At the ML-hybrid DFT (HSE06) level, Cu2AuF8 in C2/m shows an estimated band gap of 0.00 eV.

According to ML-DFT (r2SCAN), Hf2MgPt3Sb4 in P-4m2 has a plasma frequency of 3.22 eV.

At the ML-DFT (r2SCAN) level, a dilute La solute in Rh in Im-3m shows a heat of solution from its element of 0.22 eV.

At the ML-r²SCAN+rVV10 level, Ba2CaSe3 in P-3m1 shows a hole mass of 0.85 m_e.

At the ML-hybrid DFT (HSE06) level, Re6H3W3Se8S4 in P-3m1 shows an estimated band gap of 1.63 eV.

At the ML-r²SCAN+rVV10 level, Ga9Sb7Se9 in P-1 shows a mean lattice thermal conductivity with one isotope of each element at 300 K by the Boltzmann equation in r2SCAN of 3.8 W/(m K).

According to ML-r²SCAN+rVV10, CsCu2S3 in Cmcm (remark: without LO-TO splitting) has a highest zone-center phonon frequency of 444 cm-1.

According to ML-r²SCAN+rVV10, cubic NdSe(100) on top of cubic Ge(110), lattice match 2 (remark: this method failed a lab check) has a work of separation of 1.53 J/m².

At the ML-hybrid DFT (HSE06) level, amorphous As26Ge28Sb10Te26Se10 (remark: a learned potential made the glass) shows an estimated gap without tail states of 1.39 eV.

According to ML-hybrid DFT (HSE06), a substitutional Br impurity at the Se site (Br(Se)) in TeSe5 in C2 (remark: further charges may be stable) has a transition level above valence band (+1/0) of 0.74 eV.

According to ML-r²SCAN+rVV10, amorphous silicon zirconium zinc oxide (Zr/(Si+Zr+Zn) = 0.21, Zn/(Si+Zr+Zn) = 0.2) (remark: a learned potential made the glass) has a density of 3.35 g/cm³.

According to ML-DFT (r2SCAN), Mg2AlTaN4 in Pmn21 has a mean electron effective mass of 1.15 m_e.